These calculated values have been blurred a little, so none is exact

wurtzite GaN, vacancy-In pair (VN–InGa) by approximate HSE06 hybrid DFT => double donor level (+2/+1) above Ev 0.09 eV
c-BAs, H-Be pair (H(i)–Be(B)) by approximate HSE06 hybrid DFT => transition level (0/-2) above Ev 1.85 eV